Properties predicted by machine learning (not simulated directly).

Calculations on monoclinic Na2AgInBi2 (space group P21/m, no. 11) with ML-r²SCAN+rVV10 yield a shear modulus G of 14.1 GPa.
With ML-hybrid DFT (HSE06), we obtain for Li vacancy in Li3CeBi2S6 (space group C2/m) (remark: further charges may be stable) an acceptor ionization energy (0/−) of 0.32 eV.
With ML-DFT (r2SCAN), we obtain for rhombohedral Ba7OTe6 (space group R-3, no. 148) an optical dielectric constant of 5.29.
With ML-DFT (r2SCAN), we obtain for the ZnO(10-10)/Nb6C5 interface an interface energy of 0.31 J m⁻².